Calculated results with some random noise added

Calculations on the Mg_Si–O_i center in 4H-SiC with approximate HSE06 yield a (2-/-) charge transition level above the VBM of 2.24 eV.

Calculations on the V_Si–V_Si center in diamond cubic Si with approximate HSE06 yield a (-/0) charge transition level above the VBM of 1.21 eV.

Calculations on the Sr_Zr–H_i center in monoclinic ZrO2 (No. 14) with approximate HSE06 (remark: the host may rearrange around Sr_Zr–H_i(+2); a lower state of Sr_Zr–H_i(+2) may be missing; the host may rearrange around Sr_Zr–H_i(+1)) yield a (+/2+) charge transition level above the VBM of 0.32 eV.

Calculations on the point defect V_N in sinoite (Si2N2O) with approximate HSE06 (remark: v_N(0) can rearrange into a lower defect; v_N can rearrange into a lower defect) yield a (0/+) charge transition level above the VBM of 2.93 eV.

Calculations on the La_Hf–Sc_Hf center in HfO2 (No. 29) with approximate HSE06 (remark: the host may rearrange around La_Hf–Sc_Hf(0)) yield a (2-/0) charge transition level above the VBM of 1.24 eV.

With approximate HSE06, we obtain for the Y_Al–Zn_Al center in wurtzite AlN (No. 186) a (0/+) charge transition level above the VBM of 0.01 eV.

With approximate HSE06, we obtain for the La_Al–V_Al center in α-Al2O3 (remark: La_Al–v_Al(0) can rearrange into a lower defect; the host may rearrange around La_Al–v_Al(0); La_Al–v_Al can rearrange into a lower defect) a (-/0) charge transition level above the VBM of 1.92 eV.

With approximate HSE06, we obtain for the Ga_Si–Ge_Si center in α-quartz SiO2 a (0/+) charge transition level above the VBM of 0.05 eV.